Estimates, from a fitted model

Table. ML-estimated heat of formation [eV/atom].
Rb3AlCu2H10: -0.17
NdIr: -0.61
Fe2Ru3O8: -1.3
C3N: 0.19
LaSi3: -0.51
HoNO4: -1.8
Rb2TiF6: -3.4
Nb6Bi5BrO22: -2.2
Sm2GeO5: -3.2
Ru2O3: -1.0
Pr2STe2: -1.9
Al4Co: -0.32
WCr2: 0.05
Co4S: -0.13
AgSb(PO4)2: -1.9
RuPdIn2: -0.38